Provenance: each value below was estimated by a machine-learned model emulating the named method, and none was calculated or measured. Some random noise has been added.

System: the defect in silicon made by adding the Hf_i defect to the As4V cluster (remark: all defects neutral); functional: ML-estimated HSE06; binding energy of the added interstitial: about 1.7 eV.
Within the ML-estimated r2SCAN approximation, the segregation energy (best interface site versus semiconductor bulk, negative values favour pile-up) for the Y2Au/Si(110) interface with the Mg-on-Si substitution (remark: an idealized interface) takes the value -2.6 eV.
The entry for the V3Si (A15)/Si(110) interface with a single Co interstitial (remark: an idealized interface) records the ML-estimated r2SCAN dopant segregation energy as -1.85 eV.
In the case of the TiN(001)/CaF2(110) (fluorite structure) interface with 13.3 Cl atoms per square nanometre (remark: this method failed a lab check: a work of adhesion's change between two substrates), the relaxed adhesion energy (work per area to split the interface, minimized over which surface keeps the impurity) from ML-estimated r2SCAN+rVV10 is 0.30 J/m2.
Turning to an interface between TiPt8 (relaxed from COD 1522696) and Si(110) containing S on the Si sublattice (remark: an idealized interface), the ML-estimated r2SCAN segregation energy (final minus initial energy as the dopant leaves the semiconductor interior for the best interface site) amounts to -1.8 eV.
